{"formula": "LaTlCo9", "sg": "P-1", "xc": "ML-r²SCAN", "min. plasma freq. [eV]": 2.92}
{"formula": "Ba2Pt4AlGe3", "sg": "I4/mcm", "xc": "ML-r²SCAN", "min. plasma freq. [eV]": 2.94}
{"formula": "MgHfZrCu", "sg": "P4mm", "xc": "ML-r²SCAN", "min. plasma freq. [eV]": 2.96}
{"formula": "Ce2Rh9P3", "sg": "Cmcm", "xc": "ML-r²SCAN", "min. plasma freq. [eV]": 1.70}
{"formula": "SrPt2Bi4", "sg": "P4_2/mnm", "xc": "ML-r²SCAN+rVV10", "min. plasma freq. [eV]": 3.06}
{"formula": "Sr5Ti6Bi", "sg": "Immm", "xc": "ML-r²SCAN", "min. plasma freq. [eV]": 0.89}
{"formula": "Y5InAg2Sn2", "sg": "P2/c", "xc": "ML-r²SCAN", "min. plasma freq. [eV]": 1.71}
{"formula": "LiSnBi3", "sg": "P2_1/m", "xc": "ML-r²SCAN+rVV10", "min. plasma freq. [eV]": 2.12}
{"formula": "Mg2Co3ZrS8", "sg": "R-3m", "xc": "ML-r²SCAN", "min. plasma freq. [eV]": 1.13}
{"formula": "ZrU3SiAg3RuN3", "sg": "P-3m1", "xc": "ML-r²SCAN", "min. plasma freq. [eV]": 1.28}
{"formula": "LaZr3AlTc4", "sg": "C2/m", "xc": "ML-r²SCAN", "min. plasma freq. [eV]": 2.42}
{"formula": "CuPtGe3", "sg": "I4mm", "xc": "ML-r²SCAN", "min. plasma freq. [eV]": 4.55}
{"formula": "Mg2Cr2Cu3Pd9", "sg": "P3", "xc": "ML-r²SCAN", "min. plasma freq. [eV]": 2.25}
{"formula": "In2Bi20Pd3Pt10", "sg": "P6_3mc", "xc": "ML-r²SCAN+rVV10", "min. plasma freq. [eV]": 2.79}
{"formula": "TeGeP2", "sg": "Ima2", "xc": "ML-r²SCAN", "min. plasma freq. [eV]": 0.67}
{"formula": "Ca3Cu2", "sg": "Immm", "xc": "ML-r²SCAN", "min. plasma freq. [eV]": 3.60}